Machine-learning estimates, not calculations

{"compound": "wurtzite GaN", "system": "N vacancy immediately neighbouring an interstitial Mn atom", "method": "ML-estimated HSE06", "binding energy (positive if they attract) (v_N(+1) + Mn_i(0) → v_N–Mn_i(+1)) [eV]": 1.52}